Surrogate-model predictions for real and hypothetical materials (not calculations).

ML-DFT-r2SCAN run on Mg3Be3As4O12 [P21/c] finished: B/G = 1.7
ML-DFT-r2SCAN run on ScNiCu [P6_3mc, no. 186] finished: interband contribution to ε_2 at 1.5 eV = 22
ML-r2SCAN+rVV10 run on BiI [C2/m, no. 12] finished: vib. free energy (1000 K) = -619 meV per atom
ML-DFT-r2SCAN run on Ce2SnO2 [I4/mmm, no. 139] finished: unscreened plasma energy of the conduction electrons = 2.4 eV
ML-r2SCAN with HSE06 band edges run on CdVO2(SeO3)F [Pbca], interstitial F (remark: further charges may be stable) finished: charge-state transition level (0/+1) under the CBM = 2.4 eV
ML-DFT-r2SCAN run on Ga3AlN4 [Cm, no. 8] finished: electron polaron effective mass = 0.24 mₑ
ML-DFT-HSE06 run on SrAg2SiS4 [I-42m, no. 121] finished: refractive index = 2.3
ML-DFT-r2SCAN run on Sr3Pd2Ag2Ge4 [Immm] finished: elastic constant C13 = 50 GPa